Machine-learning estimates, not calculations

Crystal; Functional; Remark; Work of separation [J/m²]
cubic Ta(110) on a rhombohedral RbErO2(10-14) substrate; surrogate r²SCAN+rVV10; this method failed a lab check: work of separation; 1.4
rhombohedral PdCoO2(01-15) on a cubic AgBr(100) substrate; surrogate r²SCAN+rVV10; this method failed a lab check: work of separation; 1.2
trigonal SrMg2N2(0001) on a hexagonal WS2(0001) substrate; surrogate r²SCAN+rVV10; -; 0.5
cubic TiN(100) on a cubic GdSb(100) substrate; surrogate r²SCAN+rVV10; -; 1.6
I4/mcm Co2B(101) on P-3m1 SrZn2As2(10-11); surrogate r²SCAN+rVV10; this method failed a lab check: work of separation; 2
NiAl(110) in contact with CaTiO3(100) (orthorhombic perovskite structure); surrogate r²SCAN+rVV10; this method failed a lab check: a work of adhesion's change between two substrates; 1.3
R-3m CuAlO2(11-20) on Fm-3m Xe(111); surrogate r²SCAN+rVV10; -; 0.2
F-43m BeS(110) on R-3 MgPdF6(01-12); surrogate r²SCAN+rVV10; -; 0.8